Surrogate-model predictions

a CsCl-type YbIn(110)/tetragonal Ir3Si(101) junction was studied in ML-estimated r²SCAN+rVV10, where its W_sep equals 3.45 J/m2.
a rhombohedral PdCoO2(01-15)/palmierite-type Sr3V2O8(0001) junction was studied in ML-estimated r²SCAN+rVV10 (remark: this method failed a lab check: work of separation), where its W_sep equals 1 J/m2.
Within ML-estimated r²SCAN+rVV10, a B2 HoMg(110)/cubic ScPtSb(110) junction (remark: this method failed a lab check: work of separation) is found to have a W_sep of 2.35 J/m2.
Cmc21 BaMgF4(010) on C2/m ZnV2O6(001) was studied in ML-estimated r²SCAN+rVV10, where its W_sep equals 0.57 J/m2.
Within ML-estimated r²SCAN+rVV10, a fluorite CaF2(110)/cubic GaSb(110) junction is found to have a W_sep of 0.26 J/m2.
Nb(110) in contact with Nb2O5(110) (B-type pentoxide structure) was studied in ML-estimated r²SCAN+rVV10 (remark: this method failed a lab check: a work of adhesion's change between two substrates), where its W_sep equals 2.57 J/m2.
a fcc Al(100)/1T-PdTe2(0001) junction was studied in ML-estimated r²SCAN+rVV10, where its W_sep equals 1.09 J/m2.
a hexagonal Ti(0001)/hexagonal YB2(10-11) junction was studied in ML-estimated r²SCAN+rVV10, where its W_sep equals 3.56 J/m2.
Within ML-estimated r²SCAN+rVV10, Pnma TiB(001) on P213 FeSi(100) (remark: this method failed a lab check: work of separation) is found to have a W_sep of 4.4 J/m2.
Within ML-estimated r²SCAN+rVV10, a SiC(100) [F-43m]/orthorhombic CaBr2(100) junction is found to have a W_sep of 1.52 J/m2.
Within ML-estimated r²SCAN+rVV10, a cubic NaCl(100)/tetragonal Zn3P2(001) junction is found to have a W_sep of 0.45 J/m2.
Within ML-estimated r²SCAN+rVV10, a hexagonal Co(0001)/rhombohedral Bi4Te3(10-11) junction (remark: this method failed a lab check: work of separation) is found to have a W_sep of 1.82 J/m2.
a tetragonal ZnP2(001)/scheelite-type CaZnF4(001) junction was studied in ML-estimated r²SCAN+rVV10, where its W_sep equals 0.64 J/m2.
a B2 PrMg(100)/tetragonal NbAs(001) junction was studied in ML-estimated r²SCAN+rVV10, where its W_sep equals 2.88 J/m2.
Within ML-estimated r²SCAN+rVV10, a tetragonal Nb4N5(100)/orthorhombic AuSn4(010) junction is found to have a W_sep of 1.28 J/m2.
Within ML-estimated r²SCAN+rVV10, Ta(110) in contact with BN(0001) (layered boron nitride structure) (remark: this method failed its lab check) is found to have a W_sep of 0.43 J/m2.